Values estimated by a neural network (not simulated directly):

When Pnma LaInO3(110) on I222 Ag2BaSnSe4(010) is calculated with ML-r2SCAN+rVV10 (remark: this method failed a lab check), the W$_{sep}$ is 0.84 J/m^2.
When Ta$_{5}$B$_{6}$ (010)/cubic CdS (110), coincidence cell 3 is calculated with ML-r2SCAN+rVV10 (remark: this method failed a lab check), the W$_{sep}$ is 1.85 J/m^2.
We ran ML-r2SCAN+rVV10 on Rb$_{2}$CaH$_{4}$ (001)/CuInSe$_{2}$ (110) (remark: this method failed a lab check) and found that its W$_{sep}$ is 0.48 J/m^2.
When MgI$_{2}$ (0001)/Ir (111) is calculated with ML-r2SCAN+rVV10 (remark: this method failed a lab check), the W$_{sep}$ is 0.55 J/m^2.